Estimates for ideal, clean interfaces

formula & functional & remark & work of separation [J/m²] \\
\hline
gallium antimonide (110) (F-43m) on top of sodium phosphide (0001) (P63/mmc) & ML-r2SCAN+rVV10 & - & 0.4 \\
R3m MoS2(0001) on P63/mmc Sc2O2S(0001) & ML-r2SCAN+rVV10 & - & 0.3 \\
PrHg (110) (Pm-3m) on top of KPrO2 (10-14) (R-3m) & ML-r2SCAN+rVV10 & this method failed a lab check: work of separation & 0.7 \\
palladium monosilicide (011) (Pnma) on top of barium metasilicate (001) (P212121) & ML-r2SCAN+rVV10 & this method failed a lab check: work of separation & 1.3 \\